Machine-learning estimates, not calculations

We ran estimated HSE06 on the F_O-O_Al complex in α-Al2O3 and found that its complex binding energy, F_O(-1) + O_Al(-4) → F_O–O_Al(-5) is 4.04 eV.